ML estimates (not calculations):

## Pt(001)–N-ended tungsten carbide-structured TaN(10−12) interface
ML-r2SCAN+rVV10 results
remark: this method failed a lab check
work of separation: 2.62 J/m^2

## Ag(001)–TaSi2(10−11) interface
ML-r2SCAN+rVV10 results
remark: this method failed a lab check
work of separation: 2.26 J/m^2

## Ca(001)–ZrN(001) interface
ML-r2SCAN+rVV10 results
remark: this method failed a lab check
work of separation: 1.18 J/m^2

## Co(0001)–RuO2(100) interface
ML-r2SCAN+rVV10 results
remark: this method failed a lab check
work of separation: 2.72 J/m^2

## CuPd(110)–Sn-ended CaSnO3(010) interface
ML-r2SCAN+rVV10 results
remark: this method failed a lab check
work of separation: 1.77 J/m^2

## Au(111)–ZrC(001) interface
ML-r2SCAN+rVV10 results
remark: this method failed a lab check
work of separation: 2.03 J/m^2

## Sn(100)–MgSiN2(100) interface
ML-r2SCAN+rVV10 results
remark: this method failed a lab check
work of separation: 1.25 J/m^2

## Re(0001)–BaWO4(001) interface
ML-r2SCAN+rVV10 results
remark: this method failed a lab check
work of separation: 0.93 J/m^2